Estimated by a model fitted to DFT

## MnPt(101)/Pd(100)
ML-predicted r2SCAN+rVV10 results
work of separation: 3.97 J/m²

## Ru(10-11)/TmAu(110)
ML-predicted r2SCAN+rVV10 results
work of separation: 3.94 J/m²

## C2/m TaSb2(001) on Pm-3m TbZn(100)
ML-predicted r2SCAN+rVV10 results
work of separation: 3.13 J/m²

## Co2FeGa(100)/trigonal La2O3(0001)
ML-predicted r2SCAN+rVV10 results
remark: this method failed a lab check: work of separation
work of separation: 1.47 J/m²

## Th(110)/K2PtS2(011)
ML-predicted r2SCAN+rVV10 results
remark: this method failed a lab check: work of separation
work of separation: 0.83 J/m²

## Cmcm ZrGe2(001) on P63/mmc La(0001)
ML-predicted r2SCAN+rVV10 results
work of separation: 2.46 J/m²

## Pca21 HfO2(100) on P63/mmc BaAgSb(10-10)
ML-predicted r2SCAN+rVV10 results
work of separation: 0.63 J/m²

## Pm-3m TbZn(110) on P63/mmc Ti2AlC(0001)
ML-predicted r2SCAN+rVV10 results
work of separation: 3.14 J/m²